crystalline Ru3Pd on amorphous ZrO2 with 7 O/nm² between them
functional: ML-r²SCAN
remark: a learned potential made the glass
unrelaxed work of separation: 1.73 J/m²

Sc3Ru/a-Al2O3 interface, with 4.5 interfacial O atoms per nm²
functional: ML-r²SCAN
remark: a learned potential made the glass
unrelaxed work of separation: 3.33 J/m²

CaIn/a-HfSiO4 interface, with 4.5 interfacial O atoms per nm²
functional: ML-r²SCAN
remark: a learned potential made the glass
unrelaxed work of separation: 2.23 J/m²

largely disordered IrLu/a-HfO2 interface
functional: ML-r²SCAN
remark: a learned potential made the glass
unrelaxed work of separation: 4.39 J/m²

crystalline MgMo/a-Al2O3 interface, with 7 interfacial O atoms per nm²
functional: ML-r²SCAN
remark: a learned potential made the glass
unrelaxed work of separation: 2.55 J/m²

AgTa/a-HfO2 interface
functional: ML-r²SCAN
remark: a learned potential made the glass
unrelaxed work of separation: 0.97 J/m²

Cd3Sr/a-ZrO2 interface
functional: ML-r²SCAN
remark: a learned potential made the glass
unrelaxed work of separation: 1.77 J/m²

crystalline OsCa/a-ZrO2 interface
functional: ML-r²SCAN
remark: a learned potential made the glass
unrelaxed work of separation: 3.77 J/m²